Cs3SrPt2F9 (P-3m1, No. 164); ML-r2SCAN+U; hole mass 15.4 m_e
ZnGaSnAs3 (P-1, No. 2); ML-r2SCAN+rVV10; hole mass 0.37 m_e
MgPuF6 (R-3, No. 148); ML-r²SCAN; hole mass 27.3 m_e
BeSnAs2 (P-4m2, No. 115); ML-r2SCAN+rVV10; hole mass 0.307 m_e
Zn3AlP3 (P2_1/c, No. 14); ML-r²SCAN; hole mass 0.54 m_e
Na2Sc(CO3)(MoO4) (F-43m, No. 216); ML-r²SCAN; hole mass 11.5 m_e
Na2HgS2 (P2_1/c, No. 14); ML-HSE06 + spin-orbit coupling; hole mass 1.90 m_e
CsKMg2Bi2 (P4mm); ML-r2SCAN+rVV10; hole mass 0.51 m_e
C7H5Cl2O2Mn (P2_1/m, No. 11); ML-r2SCAN+rVV10; hole mass 18.9 m_e
NiIrF6 (R-3, No. 148); ML-r2SCAN+U+rVV10; hole mass 9.4 m_e
LiTi2Cu2AgSe6 (P-1, No. 2); ML-r²SCAN; hole mass 0.62 m_e
MgTi4MnO5F11 (P4mm); ML-r2SCAN+U; hole mass 4.6 m_e